| formula | space group | case | functional | remark | result |
|---|---|---|---|---|---|
| Mg31CdO32 | Pm-3m | - | ML-r²SCAN | - | high-frequency dielectric constant ε_∞ (r2SCAN) 3.06 |
| BaAu2S2 | I41/amd | Au self-interstitial | ML-HSE | further charges may be stable | (0/1-) thermodynamic transition level above the valence band edge 1.95 eV |
| Pd7PbSO7 | P42/m | F dopant on an O site | ML-HSE | further charges may be stable | (1+/0) thermodynamic transition level above the valence band edge 1.01 eV |
| LaHfSb2(2 1 0) surface | P21/c | - | ML-r2SCAN+rVV10 | - | surface energy σ 1.00 J/m^2 |